# ML estimates for possibly hypothetical materials (not calculations)

Calculations on tetragonal Na3Tl2Cl3F2 (I4/mmm, no. 139) with ML-r²SCAN+rVV10 yield a mean atomic volume of 21.7 Å³ per atom.

With ML-r2SCAN meta-GGA, we obtain for orthorhombic CaPtAl (Pnma, no. 62) a mean atomic volume of 19.8 Å³ per atom.

Calculations on monoclinic Ga2MoBO6 (P2, no. 3) with ML-r²SCAN+U yield a mean atomic volume of 9.95 Å³ per atom.

Calculations on orthorhombic Y3RhTe (Cmcm, no. 63) with ML-r2SCAN meta-GGA yield a mean atomic volume of 26.6 Å³ per atom.

With ML-r²SCAN+rVV10, we obtain for orthorhombic BiGaO2(CO3) (P2_12_12_1, no. 19) a mean atomic volume of 12.2 Å³ per atom.

Calculations on C9H15F3O3 (P63) with ML-r²SCAN+rVV10 yield a mean atomic volume of 8.56 Å³ per atom.

Calculations on CrWH6 (R-3) with ML-r²SCAN+U yield a mean atomic volume of 7.61 Å³ per atom.

Calculations on Th2Fe9Si (P3m1) with ML-r2SCAN meta-GGA yield a mean atomic volume of 15.0 Å³ per atom.

Calculations on orthorhombic NaAl8P14H (Imm2, no. 44) with ML-r2SCAN meta-GGA yield a mean atomic volume of 20.5 Å³ per atom.

With ML-r²SCAN+rVV10, we obtain for monoclinic Ba6As2PS (P2_1/c, no. 14) a mean atomic volume of 38.8 Å³ per atom.

Calculations on monoclinic La4MnCu2Sn2Pd2 (C2, no. 5) with ML-r2SCAN meta-GGA yield a mean atomic volume of 24.0 Å³ per atom.

Calculations on orthorhombic Mn3CuAl4 (Pmmm, no. 47) with ML-r2SCAN meta-GGA yield a mean atomic volume of 13.6 Å³ per atom.